Machine-learning estimates, not calculations

{"compound": "GaAs (gallium arsenide)", "system": "Be–Sc complex (Be_{Ga}–Sc_{Ga})", "method": "ML-HSE06", "binding energy (positive if they attract) (Fermi level at the valence band's top) [eV]": 0.03}
{"compound": "3C-silicon carbide", "space_group": "F-43m", "system": "Li–S complex (Li_{Si}–S_{C})", "method": "ML-estimated HSE06", "binding energy (positive if they attract) (Fermi level at the valence band's top) [eV]": 1.58}
{"compound": "diamond cubic Si", "space_group": "Fd-3m", "system": "Ag on Si's site next to interstitial Cu", "method": "surrogate HSE06", "remark": "shallow levels aren't counted", "transition level above valence band (0/-1) [eV]": 0.75}
{"compound": "GaN (gallium nitride)", "system": "F–N complex (F_{i}–N_{i})", "method": "ML-predicted HSE06", "remark": "shallow levels aren't counted", "transition level above valence band (0/-1) [eV]": 2.5}
{"compound": "monoclinic ZrO2", "space_group": "P21/c", "system": "Ba on Zr's site next to W on Zr's site", "method": "ML-HSE06", "binding energy (positive if they attract) (Ba_Zr(-2) + W_Zr(0) → Ba_Zr–W_Zr(-2)) [eV]": 0.2}
{"compound": "hexagonal boron nitride", "system": "Ca–Re complex (Ca_{B}–Re_{B})", "method": "estimated HSE06", "remark": "shallow levels aren't counted", "transition level above valence band (+2/+1) [eV]": 0.68}
{"compound": "orthorhombic HfO2 (hafnium oxide)", "space_group": "Pca21", "system": "vacancy–O complex (V_{Hf}–O_{i})", "method": "estimated HSE06", "binding energy (positive if they attract) (v_Hf(0) + O_i(+2) → v_Hf–O_i(+2)) [eV]": 2.52}
{"compound": "AlN (aluminum nitride)", "system": "In–Ta complex (In_{Al}–Ta_{Al})", "method": "ML-estimated HSE06", "binding energy (positive if they attract) (between neutral defects) [eV]": 0.15}
{"compound": "monoclinic gallium oxide", "system": "B–Si complex (B_{Ga}–Si_{O})", "method": "ML-predicted HSE06", "remark": "shallow levels aren't counted", "transition level below conduction band (+2/0) [eV]": 1.48}
{"compound": "α-alumina", "space_group": "R-3c", "system": "Cl–Li complex (Cl_{O}–Li_{Al})", "method": "estimated HSE06", "binding energy (positive if they attract) (Cl_O(+1) + Li_Al(-2) → Cl_O–Li_Al(-1)) [eV]": 1.76}